Estimates, from a fitted model

Columns: ML-estimated characteristic Debye temperature [K]; ML-estimated bulk modulus [GPa]
Sc0.6Lu0.4MnGe | 349 100
Te0.5S0.5 | 166 17
Sn0.09Pb0.91S | 199 51
Eu0.15Ba0.85Cu2SnS2Se2 (P3221) | 231 50
HoPd4.84Ga7.16 (I4/mmm) | 295 130
HoRh0.28Ir0.72Ge | 291 140
DyY6Si6 | 400 90
Re3Si | 318 330
Fe0.06Co0.94Sb2S4 (#62) | 231 34
Ba0.89P12Pt0.03Rh3.97 | 473 150
CeNi4.8Pd0.2 | 363 150
SbReSi | 368 160
YbHfNb | 172 74
Pr(ZnSn)2 | 238 64
TmSi2S2 | 357 73
LiTaGe | 326 110
Ga2Nb | 390 130
MnBi3Ru | 117 48
Dy7V3 | 185 51
SrNd2NiO5 | 368 130
K2VH4 | 309 20
NdNi2B0.56Si1.44 | 396 130
Ge2As2Te5 (#164) | 199 41
SrFeNiAs2 | 244 61
Sn2P2S5 | 206 22
GdSi2Pd3 | 287 140
MgSi2 (#213) | 461 69
Ca0.01Bi1.99Se3 | 180 40
ScCuAs2 | 278 90
SmFe9.9Te0.1V2 | 378 130
Pd0.1Rh0.9 | 440 250
MoIrCo (#194) | 443 300